Machine-learning estimates, not calculations

At the ML-estimated HSE06 level, a Co_i interstitial beside a scandium atom occupying a silicon site in 4H-SiC (space group P63mc) (remark: shallow levels aren't counted) shows a ε(+1/0) measured down from the conduction band edge of 1.94 eV.
At the surrogate HSE06 level, lanthanum replacing a hafnium atom paired with an extra, interstitial nitrogen atom in monoclinic HfO2 shows a binding energy (positive if they attract) (La_Hf(0) + N_i(+3) → La_Hf–N_i(+3)) of 0.79 eV.
According to estimated HSE06, the Hf-on-Al substitution adjacent to a single Sn atom replacing Al in alpha-Al2O3 (remark: shallow levels aren't counted) has a 0/-1 charge-state transition energy above the VBM of 7.08 eV.
According to ML-predicted HSE06, the nearest-neighbour configuration of one P atom in place of a host Ga atom and the Ga interstitial in wurtzite GaN (remark: shallow levels aren't counted) has a thermodynamic +3/+1 level above the valence band of 1.99 eV.
At the ML-HSE06 level, Sb on Si's site next to interstitial Li in silicon shows a reaction energy gain for Sb_Si(+1) + Li_i(+1) + 2 e⁻ → Sb_Si–Li_i(0) of -0.1 eV.